* Ru alloyed with Rh (T = 850 K): ML-r2SCAN free energy change per solute atom on segregation from the bulk to grain boundaries -0.18 eV
* Re3Ca6LiNa2H18 [P2_1/c]: ML-r2SCAN+rVV10 formation enthalpy -0.51 eV atom⁻¹
* Sr3Sb2Te2S4 [R-3m], F on S's site: ML-r2SCAN with HSE06 band edges (remark: further charges may be stable) (0/-1) CTL above the VBM 1.20 eV
* GaAu6Mg5 [C2/m]: ML-r2SCAN Drude plasma frequency 7.24 eV
* CaMnS3 [Pnma], Ni on Mn's site: ML-r2SCAN with HSE06 band edges (remark: further charges may be stable) (0/-1) CTL above the VBM 0.38 eV
* ScRe2 on top of Ge (001): ML-r2SCAN with HSE06 band edges (remark: this method failed a lab check) φBn 0.37 eV
* ZnCoNiPd [Pmmm], (011) surface: ML-r2SCAN oxygen adsorption energy calculated with the r²SCAN functional 0.05 eV
* Au (111) coating on rutile-structured MgF2 (101): ML-r2SCAN+rVV10 with HSE06 band edges φBn 3.98 eV
* AgAl4O7 [C2/m]: ML-r2SCAN static dielectric constant ε0 12.1
* melt-quenched amorphous GaZnSiInOx (Ga:Zn:Si:In = 62:17:11:10): ML-r2SCAN+rVV10 (remark: a learned potential made the glass) volumetric mass density 5.07 g cm⁻³
* Ta [Im-3m], dilute Y solute: ML-r2SCAN enthalpy of solution from the pure element 2.10 eV
* ordered BaZr0.5Ti0.5N2 [P4mm]: ML-r2SCAN electron band mass 0.36 mₑ
* NpY2MgO6 [R3]: ML-HSE06 predicted band gap 3.76 eV
* TaTeO5 [P1]: ML-r2SCAN shear modulus G 63 GPa
* amorphous Y37Si24Zr22Ti17 oxide: ML-r2SCAN+rVV10 (remark: a learned potential made the glass) formation energy per atom -3.53 eV atom⁻¹
* CuZnSb [F-43m]: ML-r2SCAN (remark: without LO-TO splitting) highest Γ-point phonon frequency 168 cm^-1
* Sr2Ca3Nb10Ag5 [R-3m], (0001) surface: ML-PBEsol workfunction 2.61 eV
* As2O3 [P2_1/c], (0 1 0) face: ML-r2SCAN+rVV10 ionization potential 6.24 eV
* melt-quenched amorphous Hf–Ga–Si–S (25 at.% Hf, 17 at.% Ga, 23 at.% Si and 35 at.% S): ML-r2SCAN+rVV10 (remark: a learned potential made the glass) elastic modulus 77 GPa
* Ti4LiC2N3 [R-3m], (10-110) face: an ML model of the study of adsorption in HSE06+D4 (starting from r2SCAN+rVV10's structures) E_ads of CO (HSE06+D4) -1.38 eV
* β-(Al0.625Ga0.375)2O3/β-(In0.125Ga0.875)2O3 heterostructure, (−201) orientation, at the in-plane lattice constant of β-Al0.75Ga1.25O3: an ML model of a dielectric-dependent hybrid + spin-orbit coupling (remark: this method failed a lab check) conduction-band edge of the second layer above that of the first layer -1.18 eV
* AuHf2 [P6_3/mmc], (10-12) face: ML-RPBE adsorption energy of atomic hydrogen at the GGA-RPBE level -0.85 eV
* SnTiO4 [Cm], substitutional niobium impurity at the titanium site: ML-HSE06 (remark: further charges may be stable) (+1/0) CTL above the VBM 3.08 eV
* InAlP (In fraction 0.0625)/InGaAs (In fraction 0.0625) heterostructure, (001) orientation, at the in-plane lattice constant of GaAs0.5625P0.4375: ML-HSE06 + spin-orbit coupling (remark: this method failed a lab check) conduction-band edge of the second layer above that of the first layer 0.27 eV
* Ti3Pt5 on top of diamond (111): ML-r2SCAN with HSE06 band edges (remark: this method failed a lab check) φBn 4.00 eV
* Al2TeSe4 [I4/m], (1 0 1) face, from the bulk band edges: ML-r2SCAN+rVV10 ionization potential 5.90 eV
* In2MgGeN4 [I-42m], germanium on the indium site: an ML model of the study of a defect (r2SCAN, against HSE06's band edges) (remark: further charges may be stable) defect formation energy at mid-gap under the most favorable growth conditions -0.76 eV
* AuRa2P [Fm-3m], at 300 K: ML-r2SCAN lattice contribution to thermal conductivity in the isotopically pure limit 1.26 W m⁻¹ K⁻¹
* InAlP (In fraction 0.1875)/In0.5Al0.1875Ga0.3125P heterostructure, (001) orientation, at the in-plane lattice constant of GaAs0.8125Sb0.1875: ML-HSE06 + spin-orbit coupling (remark: this method failed a lab check) valence-band edge of the first layer above that of the second layer -0.22 eV
* ScBiS3 [R3c], sulfur vacancy (Vac_{S}) diffusion, ion charge: -2, path: the easiest: ML-HSE06 on a learned potential's paths migration barrier Em 0.57 eV
* Pt2NiZn3Al6Ca3 [I4/mmm]: ML-r2SCAN shear modulus G 35.4 GPa
* CdBeGe2P4 [I-4], interstitial germanium: ML-HSE06 (remark: further charges may be stable) (+1/0) CTL above the VBM 1.01 eV